According to ML-hybrid DFT (HSE06), triclinic Sc₂ZrV₃(PO₄)₆ [P1, No. 1] has an estimated band gap Eg of 1.68 eV.
At the ML-HSE06 with spin–orbit coupling level, Al0.25Ga0.75Sb/Zn0.3125Cd0.25Mg0.4375Se on InSb(001) (remark: this method failed a lab check) shows a band offset CBM(second layer) − CBM(first layer) of -0.17 eV.
According to ML-DFT (r2SCAN), the dilute limit of Au doping in cubic Cu [Fm-3m, No. 225] has a solution energy referenced to the solute's elemental chemical potential of 0.11 eV.
According to ML-DFT (r2SCAN), monoclinic KCdSbTe₃ [P2₁/m, No. 11] has a r2SCAN high-frequency relative permittivity of 9.7.